Surrogate-model predictions

A complex of a C_i interstitial and interstitial H in zinc-blende InP was studied in surrogate HSE06, where its binding energy (positive if they attract) (C_i(0) + H_i(+1) → C_i–H_i(+1)) equals 1.4 eV.

A nearest-neighbor pair of germanium in place of one silicon atom and carbon replacing an oxygen atom in orthorhombic Si2N2O was studied in surrogate HSE06, where its reaction energy gain for C_O(+1) + Ge_Si(0) → C_O–Ge_Si(+1) equals 0.63 eV.

The 1NN complex of one Sn atom in place of a host Al atom with N at a site normally held by O in α-Al2O3 was studied in ML-estimated HSE06, where its neutral binding energy equals 4.26 eV.

The As_O-N_O complex in monoclinic HfO2 was studied in estimated HSE06, where its binding energy (positive if they attract) (As_O(-1) + N_O(-1) → As_O–N_O(-2)) equals -0.14 eV.